Surrogate-model predictions

P4/mmm MnIr(110) on I-42d CuInS2(110) | estimated r2SCAN+rVV10 (remark: this method failed a lab check: work of separation) | work of separation per unit area: 2.18 J/m²
face-centered cubic Rh(111)/B2 YbIn(111) junction | estimated r2SCAN+rVV10 | work of separation per unit area: 3.29 J/m²